Estimated by a model fitted to DFT

ML-r2SCAN+rVV10 run on Pm-3n V3Si(100) on Fm-3m NaH(100) (remark: this method failed a lab check: work of separation) finished: work of separation = 1.2 J/m²
ML-r2SCAN+rVV10 run on Au(001) bonded to NbO(110) (remark: this method has passed no lab check, and failed one on pairs that react) finished: work of separation = 2.6 J/m²